Surrogate-model predictions

ML-r²SCAN+rVV10 predicts that C2/m CoGe(001) deposited on Fm3̄m Ac(111) has a work of separation of 3.2 J/m².
ML-r²SCAN+rVV10 predicts that Pm3̄m MgAu(111) deposited on P6₃/mmc Re(0001) has a work of separation of 2.76 J/m².